According to ML-r2SCAN, Ca2ZnGa7 (P-4m2) has a Drude plasma energy (maximum over directions) of 5.6 eV.
At the ML-r2SCAN level, NiTa4Tc2Zn (R-3m) shows a Drude plasma energy (maximum over directions) of 2.8 eV.
At the ML-r2SCAN level, Ge4La2MgNi8Pt3 (P6_3/mmc) shows a Drude plasma energy (maximum over directions) of 3.8 eV.
At the ML-r2SCAN level, Si12BPd3Pt2 (Pmmn) shows a Drude plasma energy (maximum over directions) of 4.1 eV.
According to ML-r2SCAN, AlFe4In7Ir3Mn (Pmma) has a Drude plasma energy (maximum over directions) of 3.2 eV.
At the ML-r2SCAN level, AgSc6Y (I4/mmm) shows a Drude plasma energy (maximum over directions) of 2.6 eV.
According to ML-r2SCAN, Ga4Ir3Sn3 (P4/m) has a Drude plasma energy (maximum over directions) of 3.7 eV.
At the ML-r2SCAN level, Ag2Ca5Er5Sb3Si2 (P1) shows a Drude plasma energy (maximum over directions) of 2.0 eV.
According to ML-r2SCAN, Ag2Ca4Ir (C2/m) has a Drude plasma energy (maximum over directions) of 3.6 eV.
At the ML-r2SCAN level, Y5Fe2Sb (I4/mcm) shows a Drude plasma energy (maximum over directions) of 1.8 eV.
According to ML-r2SCAN, La3CuRh8 (R3m) has a Drude plasma energy (maximum over directions) of 3.6 eV.
At the ML-r2SCAN level, FePd5Pt6 (Immm) shows a Drude plasma energy (maximum over directions) of 5.3 eV.
At the ML-r2SCAN level, Fe3Ti (P4/nmm) shows a Drude plasma energy (maximum over directions) of 4.7 eV.
At the ML-r2SCAN level, Ga2In2Zn (Pmmn) shows a Drude plasma energy (maximum over directions) of 8.1 eV.
According to ML-r2SCAN, Zr2Zn4Ni5Ge7 (Pm) has a Drude plasma energy (maximum over directions) of 4.2 eV.
At the ML-r2SCAN level, B6Ni8PdPt (Pmmm) shows a Drude plasma energy (maximum over directions) of 4.4 eV.